Estimates from a network trained on simulations for real and hypothetical materials:

MgCa4Se5 (I-4m2), Ca migration by the vacancy mechanism, charge: 2, path: the easiest by ML-HSE06 on a learned potential's paths -> migration energy 1.02 eV
NbGe2 (I4/mcm), Ge migration by the interstitial mechanism, path: the easiest by ML-r2SCAN on a learned potential's paths -> migration energy 0.09 eV
YCoNi3B (P6/mmm), B migration by the vacancy mechanism, path: the easiest by ML-r2SCAN on a learned potential's paths -> migration energy 2.04 eV
CaGa10O16 (R3m), migration of the Ca interstitial, ion charge: 2, path: the easiest by ML-r2SCAN on a learned potential's paths -> migration energy 1.11 eV
Mg3NiSi4P8 (C2), Si migration by the vacancy mechanism, charge: 1, path: the easiest by ML-r2SCAN on a learned potential's paths -> migration energy 1.15 eV
CaAlSiN3 (Cc), migration of the Ca interstitial, ion charge: 3, path: the easiest by ML-HSE06 on a learned potential's paths -> migration energy 0.82 eV
Ta4Mo4CN3 (Pmna), C migration by the vacancy mechanism, path: the easiest by ML-r2SCAN on a learned potential's paths -> migration energy 3.72 eV
SrRhMg3 (P4/nmm), Sr migration by the vacancy mechanism, path: the easiest by ML-r2SCAN on a learned potential's paths -> migration energy 0.75 eV
PON3H6 (P21/c), O vacancy (V(O)) diffusion, ion charge: -2, path: the easiest by ML-r2SCAN on a learned potential's paths -> migration energy 1.38 eV
Er(HF)(BF4)2F (P21/m), migration of the H interstitial, ion charge: 1, path: the easiest by ML-HSE06 on a learned potential's paths -> migration energy 0.23 eV
Sr3CaHfO6 (R-3c), migration of the Hf interstitial, ion charge: 2, path: the easiest by ML-HSE06 on a learned potential's paths -> migration energy 1.65 eV
Ga2Si2O7 (P21/c), O migration by the vacancy mechanism, charge: -2, path: the easiest by ML-r2SCAN on a learned potential's paths -> migration energy 1.00 eV